Estimates, from a fitted model

# ML-estimated bandgap [electron-volts]; ML-estimated θ_D [K]; ML-estimated melting temperature [kelvins]
cesium rubidium gadolinium chloride Cs₂RbGdCl₆: 5.85 157 1064
CaCuTe₂O₆: 2.53 311 1203
strontium barium oxide Sr₀.₉₆Ba₀.₀₄O: 5.53 413 2592
mercury zinc telluride HgZnTe₂: 0.66 169 1110
thallium zinc sulfide Tl₂Zn₃S₄ (C2/c): 2.47 208 1143
SrY₄Mn₂Zn₃O₁₄: 2.25 497 1819
rubidium zirconium yttrium oxide RbZr₂YO₆: 5.02 523 2422
AgGa0.45In0.55S2: 2.21 227 1235
AlAgGe₃Se₈: 2.16 198 949
cadmium magnesium telluride Cd₀.₉Mg₀.₁Te: 1.71 159 1237
tin zinc chloride Sn₀.₉₇Zn₀.₀₃Cl₂: 3.77 164 512
Sm₂NCl₃: 3.28 240 1325
RbBi(TeO₃)₂: 3.19 219 1035
potassium cesium selenide K₀.₂Cs₁.₈Se₃: 1.45 137 713
TlSb(NO₄)₂: 3.51 206 609
Rb₂CdSiS₄: 3.45 195 1146
BiO₇P₂Tl₂: 3.38 220 973
Tl2SeBr6 (P4/mnc): 2.07 123 662
aluminum gallium oxide Al₁.₄₇Ga₀.₅₃O₃: 7.19 811 2072
In₄Ga₂Te₃S₁₂: 2.20 220 1003
Ba2MgAs2: 1.18 214 1529
MoSe1.7Te0.3: 1.45 247 1466
aluminum indium phosphide Al₀.₉In₀.₁P: 2.46 482 2036
thallium sulfide Tl₂S₃: 1.67 142 663
sodium gadolinium selenide NaGdSe₂: 3.02 235 1669
terbium telluride Tb₂Te₃: 0.76 203 1797
Li₂As₂PbO₇: 4.01 334 1058
calcium strontium copper oxide Ca₀.₂Sr₀.₈CuO₂: 1.21 417 1623
cesium rubidium terbium chloride Cs₂RbTbCl₆: 6.60 156 1147
Cu₀.₉Na₀.₁BiTlSe₃: 0.60 149 809
GaSI₇: 1.95 104 421
ZrS₀.₉₉Se₁.₀₁: 1.38 241 1555